{"compound": "ordered Ga₁.₂₅Al₁.₇₅O₄", "space_group": "P-1, no. 2", "method": "ML-HSE", "predicted band-gap energy [eV]": 4.0}
{"compound": "Ag(001)/S-ended Ti₂SC(0001) interface", "method": "ML-r2SCAN+rVV10", "remark": "this method failed a lab check", "work of separation (WoS) [J/m²]": 1.6}